Output of a DFT surrogate for real and hypothetical materials:

ML-HSE06 with spin–orbit coupling run on In0.9375Ga0.0625As/Cd0.3125Mg0.6875Se on In0.625Al0.375As(001) (remark: this method failed a lab check) finished: CBO (second layer relative to the first layer) = 0.87 eV
ML-HSE06 with spin–orbit coupling run on AlSb/Ga0.75Al0.25As interface, pseudomorphic on InP(001) (remark: this method failed a lab check) finished: CBO (second layer relative to the first layer) = -0.42 eV
ML-HSE06 with spin–orbit coupling run on Al0.3125In0.6875As/Al0.75In0.25As interface, pseudomorphic on InP(001) (remark: this method failed a lab check) finished: CBO (second layer relative to the first layer) = 0.56 eV
ML-HSE06 with spin–orbit coupling run on Ga0.875In0.125Sb/AlSb interface, pseudomorphic on InAs(001) (remark: this method failed a lab check) finished: CBO (second layer relative to the first layer) = 0.46 eV
ML-HSE06 with spin–orbit coupling run on InN/Ga0.375Al0.625Sb interface, pseudomorphic on Al0.375Ga0.625Sb(001) (remark: this method failed a lab check) finished: CBO (second layer relative to the first layer) = 1.46 eV
ML-HSE06 with spin–orbit coupling run on InAs/Ga0.75In0.25Sb interface, pseudomorphic on InP(110) (remark: this method failed a lab check) finished: CBO (second layer relative to the first layer) = 0.66 eV
ML-HSE06 with spin–orbit coupling run on MgTe/AlSb interface, pseudomorphic on InSb(110) (remark: this method failed a lab check) finished: CBO (second layer relative to the first layer) = -0.51 eV
ML-HSE06 with spin–orbit coupling run on AlAs0.5Sb0.5/Al0.9375Ga0.0625As0.1875Sb0.8125 on InP(110) (remark: this method failed a lab check) finished: CBO (second layer relative to the first layer) = -0.10 eV
ML-HSE06 with spin–orbit coupling run on Zn0.4375Mg0.5625S0.5625Se0.4375/GaSb0.5As0.5 interface, pseudomorphic on GaAs(001) (remark: this method failed a lab check) finished: CBO (second layer relative to the first layer) = -0.13 eV
ML-HSE06 with spin–orbit coupling run on In0.5625Al0.3125Ga0.125As/In0.5Al0.5As0.625Sb0.375 interface, pseudomorphic on AlAs0.3125Sb0.6875(001) (remark: this method failed a lab check) finished: CBO (second layer relative to the first layer) = 0.41 eV
ML-HSE06 with spin–orbit coupling run on AlP0.75As0.25/AlP0.4375As0.5625 interface, pseudomorphic on In0.375Al0.625As(110) (remark: this method failed a lab check) finished: CBO (second layer relative to the first layer) = 0.13 eV
ML-HSE06 with spin–orbit coupling run on Mg0.0625Zn0.9375Se/GaSb0.4375P0.5625 interface, pseudomorphic on GaAs(001) (remark: this method failed a lab check) finished: CBO (second layer relative to the first layer) = 0.26 eV
ML-HSE06 with spin–orbit coupling run on Ge0.75Si0.25/GaP0.25As0.75 interface, pseudomorphic on Si0.25Ge0.75(001) (remark: this method failed a lab check) finished: CBO (second layer relative to the first layer) = 0.11 eV
ML-HSE06 with spin–orbit coupling run on In0.75Ga0.25As/In0.4375Al0.1875Ga0.375As on In0.625Al0.375As(001) (remark: this method failed a lab check) finished: CBO (second layer relative to the first layer) = 0.31 eV
ML-HSE06 with spin–orbit coupling run on Ga0.1875In0.8125As/In0.1875Al0.8125As0.25Sb0.75 interface, pseudomorphic on InP(001) (remark: this method failed a lab check) finished: CBO (second layer relative to the first layer) = 1.03 eV
ML-HSE06 with spin–orbit coupling run on AlP0.5625As0.4375/In0.0625Ga0.9375As0.375Sb0.625 interface, pseudomorphic on In0.25Ga0.75P(001) (remark: this method failed a lab check) finished: CBO (second layer relative to the first layer) = 0.22 eV
ML-HSE06 with spin–orbit coupling run on Ge/Mg0.4375Cd0.5625S interface, pseudomorphic on Si0.75Ge0.25(001) (remark: this method failed a lab check) finished: CBO (second layer relative to the first layer) = -0.23 eV
ML-HSE06 with spin–orbit coupling run on Ga0.125Al0.875As/Hg0.25Zn0.5Cd0.25S interface, pseudomorphic on Si0.15625Ge0.84375(001) (remark: this method failed a lab check) finished: CBO (second layer relative to the first layer) = -0.81 eV
ML-HSE06 with spin–orbit coupling run on In0.875Al0.125As0.5P0.5/Sn0.125Ge0.875 interface, pseudomorphic on Si0.5Ge0.5(110) (remark: this method failed a lab check) finished: CBO (second layer relative to the first layer) = -0.04 eV
ML-HSE06 with spin–orbit coupling run on AlSb0.6875As0.3125/In0.25Al0.75As0.875Sb0.125 interface, pseudomorphic on InP(001) (remark: this method failed a lab check) finished: CBO (second layer relative to the first layer) = -0.09 eV
ML-HSE06 with spin–orbit coupling run on Si0.4375Ge0.5625/AlAs on Si0.71875Ge0.28125(001) (remark: this method failed a lab check) finished: CBO (second layer relative to the first layer) = -0.06 eV
ML-HSE06 with spin–orbit coupling run on CdS/In0.875Al0.125As0.125P0.875 on MgS0.3125Se0.6875(001) (remark: this method failed a lab check) finished: CBO (second layer relative to the first layer) = 0.40 eV
ML-HSE06 with spin–orbit coupling run on Al0.6875In0.3125P/Mg0.75Cd0.25S interface, pseudomorphic on GaAs(001) (remark: this method failed a lab check) finished: CBO (second layer relative to the first layer) = 0.05 eV
ML-HSE06 with spin–orbit coupling run on In0.3125Ga0.6875As0.1875P0.8125/Al0.3125Ga0.6875As0.8125P0.1875 interface, pseudomorphic on GaAs(001) (remark: this method failed a lab check) finished: CBO (second layer relative to the first layer) = 0.15 eV
ML-HSE06 with spin–orbit coupling run on AlP0.8125As0.1875/GaSb0.25As0.75 interface, pseudomorphic on GaAs(001) (remark: this method failed a lab check) finished: CBO (second layer relative to the first layer) = 0.32 eV
ML-HSE06 with spin–orbit coupling run on Al0.625In0.375As/In0.25Ga0.75As0.5625Sb0.4375 interface, pseudomorphic on GaSb(110) (remark: this method failed a lab check) finished: CBO (second layer relative to the first layer) = -0.27 eV
ML-HSE06 with spin–orbit coupling run on In0.3125Ga0.6875As/In0.6875Ga0.3125As0.1875P0.8125 on InP(001) (remark: this method failed a lab check) finished: CBO (second layer relative to the first layer) = 0.27 eV
ML-HSE06 with spin–orbit coupling run on GaAs0.3125P0.6875/GaAs on In0.9375Al0.0625As(001) (remark: this method failed a lab check) finished: CBO (second layer relative to the first layer) = -0.14 eV
ML-HSE06 with spin–orbit coupling run on Hg0.25Cd0.5Mg0.25S0.5Se0.375Te0.125/Mg0.75Hg0.25Se interface, pseudomorphic on Hg0.125Mg0.875Se(001) (remark: this method failed a lab check) finished: CBO (second layer relative to the first layer) = 0.42 eV
ML-HSE06 with spin–orbit coupling run on GaP0.3125Sb0.6875/In0.0625Al0.9375P on InP(001) (remark: this method failed a lab check) finished: CBO (second layer relative to the first layer) = -0.43 eV
ML-HSE06 with spin–orbit coupling run on GaAs/Al0.375In0.625P interface, pseudomorphic on InP(110) (remark: this method failed a lab check) finished: CBO (second layer relative to the first layer) = 0.60 eV
ML-HSE06 with spin–orbit coupling run on GaAs/AlAs0.25P0.3125Sb0.4375 interface, pseudomorphic on MgS0.6875Se0.3125(001) (remark: this method failed a lab check) finished: CBO (second layer relative to the first layer) = 0.15 eV